Estimates, from a fitted model

Columns: ML-estimated refractive index; ML-estimated total thermal conductivity [W/(m K)]
AgGaHoKS₄ = 2.33, 1.0
Sb₁.₈Y₀.₂Te₃ (space group R-3m) = 5.59, 1.0
Cd3AsSe4I = 2.71, 0.56
CaGeO₄Zn = 1.73, 2.9
C₄CrMg₂Na₆O₁₆ = 1.61, 2.1
ClCu₇KO₂₄S₅Se = 1.76, 1.9
Sr₂Ni₀.₅Zn₀.₅TeO₆ = 1.92, 2.0
NNaSeSi = 2.07, 3.4
Br₃H₄HgNaO₂ = 1.76, 0.65
BeP₂Sn (space group I-42d) = 3.18, 19
Mg₄O₂₃Si₂Sr₃Te₆ = 1.86, 1.3
HO₃Ta = 2.20, 5.2
ScSe₃Yb = 2.98, 1.3
Rb₀.₇K₀.₃TmO₂ = 1.83, 3.0
N₂PbZn (space group I-42d) = 2.78, 18
ordered Zr₀.₆Ti₀.₄HgO₃ = 2.36, 1.5
Cl₃K₃O₁₇V₂ = 1.65, 1.4
F₂HO₄PS₂ = 1.60, 1.5
F₇GeRb₃ = 1.40, 0.9
O₅Se₂Si₂Y₂ = 1.98, 4.0
F₄HNSb₂ = 1.73, 0.9
Ti₀.₂₅Zr₀.₂₅Hf₀.₂₂₅Pt₀.₀₂₅Sn₀.₂₅O₂ = 2.25, 3.1
Bi₄Ge₃O₂₅Te₈Zn₃ = 2.17, 1.1
K₀.₀₃₈₉Ti₀.₉₆₁₁O₂ = 2.45, 5.1
Ga2Fe3Si3O12 = 1.86, 3.8
Fe₂O₁₂Rb₂S₃ = 1.62, 2.2
NaO₆Si₂Y = 1.65, 3.7
Cl₆H₈O₂Pt = 1.72, 1.2
Mo₂O₃Se = 3.15, 15
Ca₂O₆TaYb = 1.95, 3.0
Zn2H16Br5N5 = 1.69, 1.2
Ba₃Ge₃O₁₂Sc₂ = 1.85, 2.6